Surrogate-model predictions

P21/c Co2Al9(001) on P4/nmm TaMoN(001) by ML-estimated r2SCAN+rVV10 → work of separation 2.4 J/m²
Nb(110)/PdSi(111) (MnP type) by ML-estimated r2SCAN+rVV10 (remark: this method has passed no lab check, and failed one on pairs that react) → work of separation 3.8 J/m²